Surrogate-model predictions

Within ML-r2SCAN, W_int in the +2 charge state in CdTe (zinc-blende) is found to have a long-range migration barrier of 0.96 eV.
Within ML-estimated HSE06, vacancy-assisted P on Al sites (with V_Al), q = -1 in Al2O3 (θ-phase) is found to have a migration barrier of 3.74 eV.
The 1NN complex of Nb occupying one Be site with the Be monovacancy in wurtzite BeO was studied in ML-estimated HSE06, where its defect-pair binding energy for Nb_Be(+3) + v_Be(-2) → Nb_Be–v_Be(+1) equals 3.99 eV.
Within surrogate hybrid DFT (HSE06), an interstitial vanadium atom next to a lattice vacancy in diamond cubic Si (remark: shallow levels aren't counted) is found to have a (+1/0) charge transition level below the CBM of 0.79 eV.
The first-neighbour pair formed by Mg substituting for Al and one Ba atom in place of a host Al atom in wurtzite AlN was studied in surrogate HSE06, where its binding energy for Ba_Al(+1) + Mg_Al(-1) → Ba_Al–Mg_Al(0) equals 0.82 eV.
Within ML-HSE06, P on Zr's site next to Sr on Zr's site in baddeleyite (ZrO2) (remark: shallow levels aren't counted) is found to have a location of ε(-1/-3) above the valence band edge of 4.57 eV.
The Al-on-Si substitution and Cl occupying one C site on neighbouring sites in 4H-SiC (space group P63mc) was studied in ML-HSE06 (remark: shallow levels aren't counted), where its ε(+2/+1) referenced to the valence band edge equals 2.24 eV.
Within ML-predicted r2SCAN, vacancy-assisted O on As sites (with V_As) [+2] in zinc-blende AlAs is found to have a migration barrier of 2.81 eV.
Interstitial Bi atoms [0] in hafnon, HfSiO4 was studied in ML-r2SCAN, where its energy barrier for diffusion (excluding formation) equals 0.36 eV.
Within ML-estimated HSE06, the F_i-Na_i pair in zinc-blende InP is found to have a binding energy associated with F_i(+1) + Na_i(+1) → F_i–Na_i(+2) of -0.06 eV.
The C_As-Hf_B pair in cubic BAs was studied in estimated HSE06, where its complex binding energy for total charge 0 equals 1.23 eV.
Within ML-estimated HSE06, one Ti atom in place of a host Sn atom directly beside the Mn_i defect in rutile SnO2 is found to have an energy released by the reaction Ti_Sn(0) + Mn_i(+3) → Ti_Sn–Mn_i(+3) of 0.68 eV.
Within ML-predicted HSE06, tellurium replacing an oxygen atom paired with interstitial hydrogen in β-Ga2O3 (remark: shallow levels aren't counted) is found to have a (+3/+1) level measured from the valence band maximum of 1.31 eV.
The interstitial Pd atom, q = +1 in fluorite CaF2 was studied in ML-predicted r2SCAN, where its activation energy for migration equals 1.7 eV.
The vanadium interstitial neighboring a substitutional P impurity at the Si site in beta-N₄Si₃ was studied in ML-predicted HSE06 (remark: shallow levels aren't counted), where its E(2-/3-) - E_VBM equals 5.36 eV.
Within ML-HSE06, Mn on interstitial sites [+1] in InGaAs2 (ordered zinc-blende) is found to have an energy barrier for diffusion (excluding formation) of 0.46 eV.
Within ML-estimated HSE06, As_O bound to a nearest-neighbour O vacancy carrying total charge +1 in hexagonal La2O3 is found to have a migration enthalpy of 1.95 eV.
Within ML-estimated HSE06, Si on Ga's site next to interstitial Mn in wurtzite GaN (space group P63mc) (remark: shallow levels aren't counted) is found to have a location of ε(+2/+1) above the valence band edge of 1.81 eV.
Within ML-predicted HSE06, W replacing a Ga atom beside Ta in place of one Ga atom in zinc-blende GaSb (space group F-43m) is found to have a charge-conserving binding energy for Ta_Ga(0) + W_Ga(-1) → Ta_Ga–W_Ga(-1) of 0.13 eV.
Ga substituting for Mo next to a H_i interstitial in 2H-MoS2 (space group P63/mmc) was studied in surrogate HSE06, where its pair binding energy (Ga_Mo(-2) + H_i(+1) → Ga_Mo–H_i(-1)) equals 1.37 eV.
Within ML-estimated HSE06, Sn migration by the vacancy mechanism in ZnO (space group P63mc) (wurtzite, on Zn's site, paired with a vacancy of Zn, charge -2) is found to have an activation energy for migration of 1.37 eV.
Within ML-HSE06, a vacancy on the nitrogen site beside titanium replacing a silicon atom in Si2N2O (space group Cmc21) is found to have a charge-neutral pair binding energy of 1.55 eV.
Within ML-estimated r2SCAN, yttrium migration by the vacancy mechanism in Sc2O3 (space group Ia-3) (bixbyite, on Sc's site, paired with a vacancy of Sc, charge -3) is found to have a migration barrier of 2.73 eV.
The K_Ti-Co_i pair in rutile TiO2 (space group P42/mnm) was studied in ML-HSE06, where its binding energy of the complex formed via K_Ti(-3) + Co_i(+2) → K_Ti–Co_i(-1) equals 0.58 eV.